{"compound": "In0.125Ga0.875As/In0.875Ga0.125As on InAs(001)", "method": "ML-HSE06 + spin-orbit coupling", "remark": "this method failed a lab check", "barrier height for electrons going from In0.125Ga0.875As to In0.875Ga0.125As [eV]": -0.13}
{"compound": "ZnS0.625Se0.125Te0.25/In0.125Al0.1875Ga0.6875As heterojunction, (001) orientation, at the in-plane lattice constant of GaAs", "method": "ML-HSE06 + spin-orbit coupling", "remark": "this method failed a lab check", "barrier height for electrons going from ZnS0.625Se0.125Te0.25 to In0.125Al0.1875Ga0.6875As [eV]": -0.14}